Estimates for ideal, clean interfaces

Compound; Theory; Remark; Work of separation [J/m²]
Pnma SrGd2O4(001) on P42/mnm MnF2(100); ML-estimated r²SCAN+rVV10; -; 1.29
P63/mmc Os(10-11) on Fm-3m KI(100); ML-estimated r²SCAN+rVV10; this method failed a lab check: work of separation; 0.79
SrTiO3(110) [Pm-3m]/CaZrO3(001) [Pnma]; ML-estimated r²SCAN+rVV10; -; 2.73
HfMo2(110) [Fd-3m]/AlP(110) [F-43m]; ML-estimated r²SCAN+rVV10; this method failed a lab check: work of separation; 3.47
ZrS3(001) [P21/m]/Tm2O3(110) [Ia-3]; ML-estimated r²SCAN+rVV10; -; 0.53
CoSi2(110) [Fm-3m]/TiRe(100) [Pm-3m]; ML-estimated r²SCAN+rVV10; -; 4.99
I4/mmm WSi2(001) on I41/amd CaCrO4(110); ML-estimated r²SCAN+rVV10; this method failed a lab check: work of separation; 1.76
Mg(10-10) [P63/mmc]/Ni3Si(110) [Pm-3m]; ML-estimated r²SCAN+rVV10; -; 3.27
ZrSiS(001) [P4/nmm]/Mo3Si(100) [Pm-3n]; ML-estimated r²SCAN+rVV10; -; 1.98
Nb2O5(100) with a CuZn(110) overlayer; ML-estimated r²SCAN+rVV10; this method failed a lab check: a work of adhesion's change between two substrates; 0.88
TaO2(100) [P42/mnm]/TlBr(110) [Pm-3m]; ML-estimated r²SCAN+rVV10; this method failed a lab check: work of separation; 0.44
LiO(10-12) [P63/mmc]/Na2PtO2(010) [Immm]; ML-estimated r²SCAN+rVV10; -; 1.54